| compound | symmetry | theory | magnon band width [meV] |
|---|---|---|---|
| Pb<sub>2</sub>MoIrO<sub>6</sub> | P-1, triclinic | ML-r²SCAN | 138 |